Estimated by a model fitted to DFT

Task: estimate the ML-r2SCAN+rVV10 result for cubic Cu2O(110) on top of rhombohedral B6P(10-11).
Answer: work of separation 1.85 J/m²

Q: What does ML-r2SCAN+rVV10 give for rhombohedral KLaTe2(0001) on top of orthorhombic Cs2Se3(110)?
A: The work of separation is 0.4 J/m².

Q: What does ML-r2SCAN+rVV10 give for tetragonal In(110) on top of cubic ErMg(110)?
A: The work of separation is 2.01 J/m².

Task: estimate the ML-r2SCAN+rVV10 result for cubic LiGa(111) on top of hexagonal Sr3GaN3(0001) (remark: this method failed a lab check: work of separation).
Answer: work of separation 1.48 J/m²

Task: estimate the ML-r2SCAN+rVV10 result for R-3m LiPb(10-11) on P42/mnm SnO2(100) (remark: this method failed a lab check: work of separation).
Answer: work of separation 1.82 J/m²

Q: What does ML-r2SCAN+rVV10 give for Fm-3m Rh2P(100) on P42/mnm CrO2(100)?
A: The work of separation is 2.41 J/m².

Q: What does ML-r2SCAN+rVV10 give for Fm-3m ThP(100) on Fm-3m Fe3Al(100)?
A: The work of separation is 3.03 J/m².

Task: estimate the ML-r2SCAN+rVV10 result for Fm-3m TbTe(100) on Fm-3m AgCl(100) (remark: this method failed a lab check: work of separation).
Answer: work of separation 1.12 J/m²

Task: estimate the ML-r2SCAN+rVV10 result for rhombohedral Ba3Nb2O8(01-12) on top of orthorhombic Sr2Nb2O7(010).
Answer: work of separation 1.08 J/m²

Task: estimate the ML-r2SCAN+rVV10 result for hexagonal MoS2(0001) on top of tetragonal SrZnF4(101).
Answer: work of separation 0.27 J/m²

Q: What does ML-r2SCAN+rVV10 give for hexagonal NbN(10-11) on top of hexagonal Zr5Ge3(10-10)?
A: The work of separation is 3.48 J/m².

Q: What does ML-r2SCAN+rVV10 give for a film of Au(001) on B-terminated rhenium diboride-type ReB2(0001) (remark: this method has passed no lab check, and failed one on pairs that react)?
A: The work of separation is 1.78 J/m².

Q: What does ML-r2SCAN+rVV10 give for orthorhombic SrHfO3(001) on top of cubic Ba2MgWO6(110)?
A: The work of separation is 1.36 J/m².

Task: estimate the ML-r2SCAN+rVV10 result for I-42d AgAlSe2(101) on I-42d MgGeP2(101).
Answer: work of separation 0.96 J/m²

Task: estimate the ML-r2SCAN+rVV10 result for cubic Rh(100) on top of cubic PdCu3(110).
Answer: work of separation 4.29 J/m²

Q: What does ML-r2SCAN+rVV10 give for cubic VN(100) on top of tetragonal Ba2ZnN2(001) (remark: this method failed a lab check: work of separation)?
A: The work of separation is 1 J/m².

Task: estimate the ML-r2SCAN+rVV10 result for cubic LaBi(100) on top of orthorhombic AuSn4(001).
Answer: work of separation 0.95 J/m²

Task: estimate the ML-r2SCAN+rVV10 result for monoclinic NbSb2(10-1) on top of orthorhombic BaCl2(100) (remark: this method failed a lab check: work of separation).
Answer: work of separation 0.33 J/m²

Q: What does ML-r2SCAN+rVV10 give for P63/mcm Hf5Ge3(10-10) on P-3m1 SnS2(0001) (remark: this method failed a lab check: work of separation)?
A: The work of separation is 3.54 J/m².

Q: What does ML-r2SCAN+rVV10 give for orthorhombic SnS(100) on top of cubic ScAuSn(110)?
A: The work of separation is 1.02 J/m².

Task: estimate the ML-r2SCAN+rVV10 result for cubic MgCu2(100) on top of cubic MgS(100) (remark: this method failed a lab check: work of separation).
Answer: work of separation 0.84 J/m²

Task: estimate the ML-r2SCAN+rVV10 result for Pnma MoGe2(001) on P63/mmc Ho(0001).
Answer: work of separation 3.7 J/m²

Task: estimate the ML-r2SCAN+rVV10 result for a film of CoAl(110) on Si-terminated 312 MAX-type Ti3SiC2(0001) (remark: this method has passed no lab check, and failed one on pairs that react).
Answer: work of separation 3.77 J/m²

Q: What does ML-r2SCAN+rVV10 give for rhombohedral Bi2Te3(0001) on top of cubic GaSb(111)B?
A: The work of separation is 0.37 J/m².

Q: What does ML-r2SCAN+rVV10 give for P42/mnm V8N(110) on P4/mmm CoPt(001)?
A: The work of separation is 5.08 J/m².

Q: What does ML-r2SCAN+rVV10 give for orthorhombic V2B3(010) on top of monoclinic As2Se3(010) (remark: this method failed a lab check: work of separation)?
A: The work of separation is 2.52 J/m².

Task: estimate the ML-r2SCAN+rVV10 result for R32 Ni3Se2(01-12) on Immm RbO(001) (remark: this method failed a lab check: work of separation).
Answer: work of separation 0.62 J/m²

Task: estimate the ML-r2SCAN+rVV10 result for tetragonal CaWO4(112) on top of orthorhombic ScAlO3(100).
Answer: work of separation 1.29 J/m²

Task: estimate the ML-r2SCAN+rVV10 result for orthorhombic Sb2Se3(100) on top of cubic K2Te(110).
Answer: work of separation 0.34 J/m²

Task: estimate the ML-r2SCAN+rVV10 result for Cmcm NiB(111) on Immm CsO(010) (remark: this method failed a lab check: work of separation).
Answer: work of separation 0.69 J/m²

Q: What does ML-r2SCAN+rVV10 give for a film of CuZn(110) on C49-type HfSi2(101) (remark: this method has passed no lab check, and failed one on pairs that react)?
A: The work of separation is 2.47 J/m².

Task: estimate the ML-r2SCAN+rVV10 result for cubic FeSi(100) on top of orthorhombic Ag2SiO3(001).
Answer: work of separation 2.34 J/m²